ML estimates for possibly hypothetical materials (not simulated directly)

We ran ML-hybrid DFT (HSE06) on trigonal BaNa2Zn2IrF12 (P32, #145) and found that its predicted VBM–CBM gap is 2.24 eV.
We ran ML-hybrid DFT (HSE06) on monoclinic NaSrUN3 (C2/c, #15) and found that its predicted VBM–CBM gap is 2.38 eV.
When rhombohedral AlCl2F2 (R3m, #160) is calculated with ML-hybrid DFT (HSE06), the predicted VBM–CBM gap is 2.88 eV.
We ran ML-hybrid DFT (HSE06) on tetragonal Cs2Mg2NpUS6 (P4/nmm, #129) and found that its predicted VBM–CBM gap is 0.82 eV.
When orthorhombic Zn3Si4O10F2 (Pcca, #54) is calculated with ML-hybrid DFT (HSE06), the predicted VBM–CBM gap is 5.84 eV.
When monoclinic AgBeAlSe3 (P21, #4) is calculated with ML-hybrid DFT (HSE06), the predicted VBM–CBM gap is 3.07 eV.
We ran ML-hybrid DFT (HSE06) on Ce2Ac2O7 (Fd-3m) and found that its predicted VBM–CBM gap is 3.89 eV.
We ran ML-G0W0 with spin-orbit coupling on monoclinic Li2Cd3GeTe3O2S (Cm, #8) and found that its predicted VBM–CBM gap is 1.72 eV.
When Ba13Be12Co3Ag2Ge2 (P-42m) is calculated with ML-hybrid DFT (HSE06), the predicted VBM–CBM gap is 0.00 eV.
We ran ML-GW (G₀W₀@r²SCAN) on tetragonal MoGeSe4 (I-4, #82) and found that its predicted VBM–CBM gap is 1.42 eV.
When In2GeS4 (C2/m) is calculated with ML-hybrid DFT (HSE06), the predicted VBM–CBM gap is 1.04 eV.
We ran ML-hybrid DFT (HSE06) on K5Y2Si4O13F (P21/m) and found that its predicted VBM–CBM gap is 6.16 eV.
We ran ML-hybrid DFT (HSE06) on tetragonal Cs4AlBr6 (P4/mnc, #128) and found that its predicted VBM–CBM gap is 1.98 eV.
We ran ML-hybrid DFT (HSE06) on monoclinic HgSn2P3O10 (P21/c, #14) and found that its predicted VBM–CBM gap is 2.01 eV.
When trigonal KAgNpBr6 (P-31c, #163) is calculated with ML-hybrid DFT (HSE06), the predicted VBM–CBM gap is 2.61 eV.
We ran ML-hybrid DFT (HSE06) on trigonal HgSnSe (P3m1, #156) and found that its predicted VBM–CBM gap is 0.00 eV.
We ran ML-GW (G₀W₀@HSE06) on triclinic Na2As2P2S15 (P1, #1) and found that its predicted VBM–CBM gap is 3.83 eV.
When orthorhombic NiSn4P4 (Fmmm, #69) is calculated with ML-hybrid DFT (HSE06), the predicted VBM–CBM gap is 0.00 eV.
When triclinic InCo5Si3Sn2Pt10 (P1, #1) is calculated with ML-hybrid DFT (HSE06), the predicted VBM–CBM gap is 0.00 eV.
We ran ML-hybrid DFT (HSE06) on orthorhombic KW3Te3 (Cmmm, #65) and found that its predicted VBM–CBM gap is 0.00 eV.
When BaCa7Ti4Mn7Ru9O39 (P1) is calculated with ML-hybrid DFT (HSE06), the predicted VBM–CBM gap is 0.93 eV.
When monoclinic Sr2Bi2O2S3 (C2/m, #12) is calculated with ML-hybrid DFT (HSE06), the predicted VBM–CBM gap is 2.20 eV.
We ran ML-hybrid DFT (HSE06) on CaRhWO6 (P-31c) and found that its predicted VBM–CBM gap is 1.34 eV.
We ran ML-hybrid DFT (HSE06) on orthorhombic Sc4V5Ge6 (Cmc21, #36) and found that its predicted VBM–CBM gap is 0.00 eV.
We ran ML-hybrid DFT (HSE06) on monoclinic zinc azide (C2, #5) and found that its predicted VBM–CBM gap is 4.99 eV.
We ran ML-DD-RSH-CAM with spin-orbit coupling on triclinic K8Zn3BeTi4O16 (P1, #1) and found that its predicted VBM–CBM gap is 7.36 eV.
When tetragonal CaBe3Te4 (I-42m, #121) is calculated with ML-DD-r²SCANH with spin-orbit coupling, the predicted VBM–CBM gap is 2.69 eV.
We ran ML-hybrid DFT (HSE06) on RbMnTe2 (I-4m2) and found that its predicted VBM–CBM gap is 0.00 eV.
When trigonal Na4TaH9 (P3m1, #156) is calculated with ML-hybrid DFT (HSE06), the predicted VBM–CBM gap is 4.39 eV.
We ran ML-hybrid DFT (HSE06) on orthorhombic CaScAs2IrRh (Pbam, #55) and found that its predicted VBM–CBM gap is 0.00 eV.
When monoclinic Zr8V5O16 (C2/c, #15) is calculated with ML-hybrid DFT (HSE06), the predicted VBM–CBM gap is 0.77 eV.
We ran ML-hybrid DFT (HSE06) on Al3Tl2Ga7Se24 (P-4) and found that its predicted VBM–CBM gap is 2.07 eV.